Within ML-r²SCAN+rVV10, O1 Se1 Si1 in P2/c is found to have an energy of zero-point lattice vibrations of 70 meV per atom.

Ca9 N2 Si3 in P3̄m1 was studied in ML-r²SCAN, where its energy of zero-point lattice vibrations equals 38 meV per atom.